Surrogate-model predictions

{"formula": "R-3 Ba2BiSbO6(10-14) on Pnma LaLuO3(001)", "xc": "estimated r²SCAN+rVV10", "work of separation [J/m²]": 2.4}
{"formula": "FeB-type TiB(101) covered by hexagonal PdTe(10-10)", "xc": "estimated r²SCAN+rVV10", "work of separation [J/m²]": 3.2}
{"formula": "cubic Mo₃Si(110) covered by CuAu-I-type MnPt(110)", "xc": "estimated r²SCAN+rVV10", "work of separation [J/m²]": 4.1}
{"formula": "monoclinic AlNbO₄(20-1) covered by orthorhombic Nb₃B₄(001)", "xc": "estimated r²SCAN+rVV10", "remark": "this method failed a lab check: work of separation", "work of separation [J/m²]": 1.2}
{"formula": "body-centered cubic Li(110) covered by cubic YZn(110)", "xc": "estimated r²SCAN+rVV10", "work of separation [J/m²]": 1.5}
{"formula": "tetragonal CoPt(101) covered by NaCl-type HgPo(100)", "xc": "estimated r²SCAN+rVV10", "work of separation [J/m²]": 2.1}
{"formula": "I4/mmm Pt2Si(101) on Pm-3m NiAl(110)", "xc": "estimated r²SCAN+rVV10", "work of separation [J/m²]": 2.8}
{"formula": "α-Ga(111) covered by CrSi2-type TaGe₂(0001)", "xc": "estimated r²SCAN+rVV10", "work of separation [J/m²]": 2.1}
{"formula": "cubic TiRu(110) covered by fcc Cu(100)", "xc": "estimated r²SCAN+rVV10", "work of separation [J/m²]": 4.2}
{"formula": "TiSi-terminated Ti₅Si₃(0001) covered by Os(0001)", "xc": "estimated r²SCAN+rVV10", "remark": "this method has passed no lab check, and failed one on pairs that react", "work of separation [J/m²]": 5.3}
{"formula": "cubic RbHgF₃(110) covered by orthorhombic NiSi(111)", "xc": "estimated r²SCAN+rVV10", "remark": "this method failed a lab check: work of separation", "work of separation [J/m²]": 2.1}
{"formula": "Fm-3m YSb(100) on Pm-3m RbCaF3(100)", "xc": "estimated r²SCAN+rVV10", "remark": "this method failed a lab check: work of separation", "work of separation [J/m²]": 0.9}
{"formula": "trigonal SnS₂(0001) covered by rhombohedral Ca₂PI(0001)", "xc": "estimated r²SCAN+rVV10", "work of separation [J/m²]": 0.2}
{"formula": "hexagonal Hf(0001) covered by body-centered cubic Li(111)", "xc": "estimated r²SCAN+rVV10", "work of separation [J/m²]": 1.8}
{"formula": "cubic SrPd₂(100) covered by hexagonal MoC(10-10)", "xc": "estimated r²SCAN+rVV10", "work of separation [J/m²]": 3.4}
{"formula": "CsCl-type TiTc(111) covered by tetragonal CuAu(101)", "xc": "estimated r²SCAN+rVV10", "work of separation [J/m²]": 3.6}
{"formula": "rhombohedral Bi₂Te₃(0001) covered by hexagonal Nb₂AlC(0001)", "xc": "estimated r²SCAN+rVV10", "remark": "this method failed a lab check: work of separation", "work of separation [J/m²]": 2.4}
{"formula": "C-terminated Ti₃AlC(001) covered by Sn(100)", "xc": "estimated r²SCAN+rVV10", "remark": "this method has passed no lab check, and failed one on pairs that react", "work of separation [J/m²]": 2.1}
{"formula": "tetragonal Hf₂Ge(101) covered by cubic Laves phase YRh₂(100)", "xc": "estimated r²SCAN+rVV10", "work of separation [J/m²]": 3.7}
{"formula": "polar orthorhombic hafnia-structured HfO₂(100) covered by Ir(001)", "xc": "estimated r²SCAN+rVV10", "remark": "this method failed a lab check: a work of adhesion's change between two substrates", "work of separation [J/m²]": 2}
{"formula": "full-Heusler Co₂FeAl(111) covered by hexagonal Hf₅Ge₃(0001)", "xc": "estimated r²SCAN+rVV10", "work of separation [J/m²]": 4.3}
{"formula": "cubic CaSe(100) covered by hexagonal Ru(10-10)", "xc": "estimated r²SCAN+rVV10", "remark": "this method failed a lab check: work of separation", "work of separation [J/m²]": 2}
{"formula": "I41/amd YSi2(001) on Fd-3m ZrMo2(111)", "xc": "estimated r²SCAN+rVV10", "work of separation [J/m²]": 4.3}
{"formula": "P63/mmc Ti2AlN(0001) on P63/mmc Sm(0001)", "xc": "estimated r²SCAN+rVV10", "work of separation [J/m²]": 3.1}